Estimates for ideal, clean interfaces

estimated r²SCAN+rVV10 gives RbSmS₂(0001) (R3̄m) covered by SrMg₂Sb₂(0001) (P3̄m1) a work of separation of 0.2 J/m².

estimated r²SCAN+rVV10 gives Ba₂OTe(001) (P4/nmm) covered by BiVO₄(010) (Pbcn) a work of separation of 0.8 J/m².

estimated r²SCAN+rVV10 predicts that Pm-3m TaIr3(100) on I4/mcm Hf2Si(211) has a work of separation of 5.7 J/m².

estimated r²SCAN+rVV10 gives CuSe₂(101) (Pnnm) covered by VB(010) (Cmcm) a work of separation of 4.1 J/m².

estimated r²SCAN+rVV10 gives AlInAs₂(001) (P4̄m2) [zincblende (100)] covered by Ge(100) (Fd3̄m) a work of separation of 1 J/m².

estimated r²SCAN+rVV10 gives Ti₅Al₂C₃(0001) (R3̄m) covered by TaO₂(100) (P4₂/mnm) a work of separation of 3.2 J/m².

estimated r²SCAN+rVV10 gives P63/mmc Ti3AlC2(0001) on Pm-3m ScPt(110) a work of separation of 3.4 J/m².

estimated r²SCAN+rVV10 predicts that P63/mmc Ru2B3(10-11) on Im-3m Na(100) has a work of separation of 1.7 J/m².

estimated r²SCAN+rVV10 predicts that Au(001)/ZnTiO₃(101̄4) (ilmenite structure) (remark: this method failed a lab check: a work of adhesion's change between two substrates) has a work of separation of 0.8 J/m².

estimated r²SCAN+rVV10 predicts that AlPO₄(0001) (P3₁21) covered by Ti₃O(0001) (P3̄1c) (remark: this method failed a lab check: work of separation) has a work of separation of 2.7 J/m².

estimated r²SCAN+rVV10 predicts that MgV₂O₆(001) (C2/m) covered by Co₂B(101) (I4/mcm) (remark: this method failed a lab check: work of separation) has a work of separation of 1.5 J/m².

estimated r²SCAN+rVV10 predicts that PdHg(101) (P4/mmm) covered by TiN(100) (Fm3̄m) has a work of separation of 1.5 J/m².

estimated r²SCAN+rVV10 predicts that V₃B₄(001) (Immm) covered by Ru₂Si(010) (Pnma) has a work of separation of 5.4 J/m².

estimated r²SCAN+rVV10 predicts that Fm-3m NbN(100) on P63/mmc Ti2GaN(10-10) has a work of separation of 1.4 J/m².

estimated r²SCAN+rVV10 predicts that Tl(0001)/YF₃(001) (β-YF3 structure) (remark: this method failed a lab check: a work of adhesion's change between two substrates) has a work of separation of 0.4 J/m².

estimated r²SCAN+rVV10 gives TiH₂(101) (I4/mmm) covered by YPt₂(100) (Fd3̄m) a work of separation of 2.5 J/m².